ML-r2SCAN gives tetragonal Pt2Rh [#139] a modulus of rigidity (G) of 102 GPa.
ML-r2SCAN gives Y5Nb6Ga4Re5 [P4/mmm] a modulus of rigidity (G) of 61 GPa.
ML-r2SCAN gives Ba2SrAg [Cmcm] a modulus of rigidity (G) of 7 GPa.
ML-r2SCAN predicts that rhombohedral Nb6Zr20CaAs27 [#166] has a modulus of rigidity (G) of 70 GPa.
ML-r2SCAN predicts that rhombohedral SrHfB2O6 [#148] has a modulus of rigidity (G) of 52 GPa.
ML-r2SCAN predicts that SrCuMg(PO4)2 [P-1] has a modulus of rigidity (G) of 48 GPa.
ML-r2SCAN gives trigonal PbNd2BrN5 [#164] a modulus of rigidity (G) of 20 GPa.
ML-r2SCAN predicts that trigonal NaMg9Sn6BPt8 [#156] has a modulus of rigidity (G) of 38 GPa.